Rough figures, taken from calculations and perturbed at random.

Question: For interstitial Zr (Zr_i) diffusion in monoclinic hafnium(IV) oxide (P2_1/c, q = +2), what is the migration barrier (along [1 0 1]) in approximate r2SCAN? Answer: about 2.3 eV.
For a pair made of C substituting for O and F substituting for O in monoclinic hafnium(IV) oxide (P2_1/c) (remark: C_O–F_O(+7) has rearranged away from the named sites; C_O–F_O(+7) may not be converged; the host may rearrange around C_O(+6); C_O(+6) may not be converged), approximate r2SCAN gives the binding energy (positive if they attract) (C_O(+6) + F_O(+1) → C_O–F_O(+7)) as -1.1 eV.
Evaluating the conduction offset (film less substrate) for a tin selenide (100) [Pnma]/silver gallium selenide (101) stack with approximate r²SCAN+rVV10 with HSE06 band edges gives 0.71 eV.
According to approximate HSE06 + SOC, the electron barrier from the first layer into the second for the Ge1−xSnx (x = 0.03125)–ZnSe1−xTex (x = 0.25) heterointerface, (110) orientation, at the in-plane lattice constant of GaAs (remark: this method failed a lab check: barrier for electrons) equals about 0.09 eV.
In approximate HSE06, the binding energy (positive if they attract) (between neutral defects) associated with a pair made of Be substituting for Ga and Zn substituting for Ga in zinc blende gallium(III) antimonide is about -0.46 eV.
The top of the highest hop in which the guest moves obtained with approximate r2SCAN for diffusion of the Fe_In-Va_In complex in zinc blende indium monophosphide (F-43m, q = -3, unpaired electrons: 5) is 2.2 eV.
Next is the aluminum impurity occupying silicon site 1 in plane 2, surrounded by 4 Si, at an amorphous Ti0.50Si0.50 contact on silicon (sample 23), where approximate HSE06 + SOC puts the shift of the electron barrier at 0.23 eV.
Note on interstitial Si (Si_i) diffusion in θ-aluminum(III) oxide (C2/m, q = 0): migration barrier (along [0 1 0]) with approximate HSE06 is about 0.28 eV.
The short answer is that the approximate HSE06 top of the highest hop in which the guest moves for diffusion of the N_S-Va_S complex in bulk 2H-tungsten(IV) sulfide (P6_3/mmc, q = +1) is 4.26 eV.
Approximate r2SCAN puts the upper bound on the migration barrier (in all three dimensions) for H migration by the interstitial mechanism in YOF (R-3m, rhombohedral, charge +1) at 1.34 eV.
For the transition level above valence band (+1/0) of a pair made of Ag substituting for Zn and a vacant Zn site in zinc blende ZnS (remark: Ag_Zn–v_Zn(+1) can rearrange into a lower defect; the host may rearrange around Ag_Zn–v_Zn(+1); the host may rearrange around Ag_Zn–v_Zn(0); Ag_Zn–v_Zn can rearrange into a lower defect), approximate HSE06 yields about 0.2 eV.
Estimated upper bound on the migration barrier (in all three dimensions) for Zn migration by the interstitial mechanism in SiO2 (P3221, α-quartz, charge 0) (approximate r2SCAN): about 0.73 eV.
For the energy relative to the main interface site (in place of P, in the interior of In0.5Ga0.5P) of Se in place of As or P at the interface of In0.5Ga0.5P on GaAs(001) (1.56×10¹⁴ per cm²), approximate r2SCAN yields -0.03 eV.
Approximate r²SCAN+rVV10 with HSE06 band edges | chrome carbide (101)/LaAsTe(101) (remark: this method failed a lab check: a barrier's change between two metals on one substrate) | hole barrier | 0.41 eV
Method: approximate HSE06; property: transition level above valence band (0/-2); structure: a pair made of Ga substituting for Mg and H in an interstitial position in MgO (magnesium monoxide) (Fm-3m); value: 6.92 eV.
Question: For Zr on In's site next to interstitial O in bixbyite In2O3 (Ia-3), what is the binding energy (positive if they attract) (Fermi level at the conduction band's bottom) in approximate HSE06? Answer: 1.35 eV.
For a crystalline tantalum nitride/alumina gate stack, with 7 O/nm² at the interface (remark: a learned potential made the glass), we find the approximate r2SCAN unrelaxed work of separation to be about 3.15 J/m².
We consider a pair made of Ge substituting for Ga and N substituting for O in monoclinic gallium sesquioxide, for which the approximate HSE06 binding energy (positive if they attract) (between neutral defects) is 2.63 eV.
